The reference value for the ML-estimated Young's modulus of Dy₀.₄In₀.₆S is 62 GPa.
The reference value for the ML-estimated Young's modulus of Ni₄Sb₄.₂Sn₇.₈ is 110 GPa.
The reference value for the ML-estimated Young's modulus of Ge₄Hf₃O₁₄ is 320 GPa.